Calculated results with some random noise added

[approximate DFT-HSE06] orthorhombic HfO₂ in #29, (Al_Hf–F_O) defect complex (remark: the host may rearrange around Al_Hf–F_O(+2)): E_CBM - E(+1/+2) = 5.68 eV
[approximate DFT-HSE06] corundum (Al₂O₃), (Si_Al–V_O) defect complex (remark: Si_Al–v_O can rearrange into a lower defect): E_CBM - E(−2/−1) = 1.02 eV
[approximate DFT-HSE06] A-type La₂O₃, (Y_La–V_O) defect complex: E_CBM - E(0/+1) = 1.51 eV
[approximate DFT-HSE06] quartz (SiO₂) in #154, (P_Si–V_O) defect complex: E_CBM - E(−1/0) = 1.68 eV
[approximate DFT-HSE06] β-Ga₂O₃, (Ca_Ga–N_O) defect complex (remark: Ca_Ga–N_O(+1) has rearranged away from the named sites; the host may rearrange around Ca_Ga–N_O(+1)): E_CBM - E(−1/+1) = 1.7 eV
[approximate DFT-HSE06] rhombohedral LaAlO₃ in #167, (Mg_Al–Mg_Al) defect complex (remark: the host may rearrange around Mg_Al–Mg_Al(+1); the host may rearrange around Mg_Al–Mg_Al(0)): E_CBM - E(0/+1) = 5.15 eV
[approximate DFT-HSE06] 4H-SiC, boron incorporated on the silicon sublattice neighboring vanadium incorporated on the silicon sublattice: E_CBM - E(−2/−1) = 0.77 eV
[approximate DFT-HSE06] c-In₂O₃, (Oᵢ–Oᵢ) defect complex: E_CBM - E(+1/+2) = 1.78 eV
[approximate DFT-HSE06] ZrSiO4 in I41/amd, vacancy of Zr next to interstitial H: E_CBM - E(−3/−1) = 4.72 eV
[approximate DFT-HSE06] monoclinic ZrO₂, (Hf_Zr–Y_Zr) defect complex: E_CBM - E(0/+1) = 4.87 eV
[approximate DFT-HSE06] rutile SnO2 in P42/mnm, N on O's site next to a vacancy of O: E_CBM - E(+1/+2) = 1.35 eV
[approximate DFT-HSE06] wurtzite AlN in P63mc, B on Al's site next to Li on Al's site: E_CBM - E(−1/0) = 4.17 eV